- Mg3In2Sn6(010) surface (space group P-1): ML-r2SCAN surface energy σ 0.40 J m-2
- Y2PbO (space group P4/nmm), neutral missing Y atom, Y-rich: ML-r2SCAN formation energy 2.15 eV